Estimated by a model fitted to DFT

Within ML-HSE06, In on Hf's site next to Ta on Hf's site in Hf0.5Zr0.5O2 in hafnia's polar orthorhombic form, with Hf and Zr in alternate (001) planes is found to have a stabilization energy of the pair in In_Hf(0) + Ta_Hf(+1) → In_Hf–Ta_Hf(+1) of 0.1 eV.
The La_In substitutional defect directly beside substitutional Y on the In site in zinc-blende InP in F-43m was studied in ML-predicted HSE06, where its binding energy when E_F lies at the conduction band's bottom equals -0.04 eV.
Mobile interstitial Cd in the +2 charge state in Ge in Fd-3m (diamond-cubic) was studied in surrogate r2SCAN, where its diffusion barrier equals 0.43 eV.
Within surrogate r2SCAN, C migration by the vacancy mechanism in BeO in P63mc (wurtzite, on O's site, paired with a vacancy of O, charge 0) is found to have a migration barrier of 3.24 eV.